Estimates for ideal, clean interfaces

| Crystal | Theory | Remark | Interfacial work of separation [J/m2] |
|---|---|---|---|
| Pm-3m VRh3(111) on Im-3m Ta(111) | ML-predicted r2SCAN+rVV10 | - | 4.8 |
| Fm-3m Ir(100) on R3m NiS(11-20) | ML-predicted r2SCAN+rVV10 | - | 3.2 |
| cubic K2PdCl6(111) deposited on trigonal CaI2(0001) | ML-predicted r2SCAN+rVV10 | - | 0.2 |
| R-3 MnTiO3(01-12) on Cmcm Ta3N5(110) | ML-predicted r2SCAN+rVV10 | - | 1.7 |
| interface between K(110) and TiSi2(010) (C54 structure) | ML-predicted r2SCAN+rVV10 | this method has passed no lab check, and failed one on pairs that react | 1.1 |
| Fd-3m YIr2(110) on Pa-3 ZnSe2(110) | ML-predicted r2SCAN+rVV10 | this method failed a lab check: work of separation | 3 |
| α-Mg3Sb2(10-11) deposited on olivine-type BeAl2O4(100) | ML-predicted r2SCAN+rVV10 | - | 2 |
| cubic ScPtSb(110) deposited on cubic SrTiO3(110) | ML-predicted r2SCAN+rVV10 | - | 1.2 |
| fcc Cu(100) deposited on trigonal Ti6O(10-10) | ML-predicted r2SCAN+rVV10 | - | 3.5 |
| interface between Rh(001) and KMgF3(110) (cubic perovskite type) | ML-predicted r2SCAN+rVV10 | this method failed a lab check: a work of adhesion's change between two substrates | 0.7 |
| tetragonal V3B2(100) deposited on tetragonal Si3Ge(112) [diamond structure (110)] | ML-predicted r2SCAN+rVV10 | this method failed a lab check: work of separation | 3.7 |
| α-SnWO4(010) deposited on cubic Rb2Se(111) | ML-predicted r2SCAN+rVV10 | - | 0.7 |
| cubic Mo3Ge(111) deposited on tetragonal Ti2N(110) | ML-predicted r2SCAN+rVV10 | - | 4.7 |
| hexagonal YGa2(11-20) deposited on rhombohedral Ge4As2Te7(0001) | ML-predicted r2SCAN+rVV10 | this method failed a lab check: work of separation | 1 |
| Cmc21 Ca3Ti2O7(100) on I-42m Cu2ZnGeS4(001) | ML-predicted r2SCAN+rVV10 | - | 1 |
| C2/m CuAl(001) on P63/mmc AgAlO2(10-10) | ML-predicted r2SCAN+rVV10 | this method failed a lab check: work of separation | 1.8 |
| tetragonal Ir3Si(110) deposited on fcc Rh(111) | ML-predicted r2SCAN+rVV10 | - | 5.1 |
| cubic Fe(110) deposited on zircon-type TbVO4(110) | ML-predicted r2SCAN+rVV10 | this method failed a lab check: work of separation | 1.6 |
| Pm-3m FeCo(110) on Pnma GdScO3(001) | ML-predicted r2SCAN+rVV10 | this method failed a lab check: work of separation | 2.1 |
| fcc Al(100) deposited on AlB2-type ThNi2(0001) | ML-predicted r2SCAN+rVV10 | - | 4.2 |
| interface between CuAu(101) and GaN(11−20) (wurtzite type) | ML-predicted r2SCAN+rVV10 | this method failed its lab check | 1.4 |
| orthorhombic NiSi(001) deposited on WC-type ZrTe(11-20) | ML-predicted r2SCAN+rVV10 | - | 1.9 |
| cubic ScS(100) deposited on tetragonal WO3(001) | ML-predicted r2SCAN+rVV10 | this method failed a lab check: work of separation | 1.4 |
| rhombohedral CsICl2(01-12) deposited on triclinic Nb2Se9(010) | ML-predicted r2SCAN+rVV10 | - | 0.3 |